A fitted model's guesses (not calculations).

## MgNiGe in I4/mmm
ML-r²SCAN results
real permittivity ε′ at 633 nm: -4

## Hf3AuGa12 in P4/mmm
ML-r²SCAN results
real permittivity ε′ at 633 nm: -13

## CaPd₅Bi₂ in Immm
ML-r²SCAN results
real permittivity ε′ at 633 nm: -6

## Bi3Zr2N4 in R-3m
ML-r²SCAN results
real permittivity ε′ at 633 nm: 1